Predictions of a model fitted to DFT for materials that may not exist (not first-principles results)

Calculations on TiV2FeGe2O11 in I-42m with ML-r2SCAN+U and HSE06 yield a high-frequency relative permittivity of 5.06.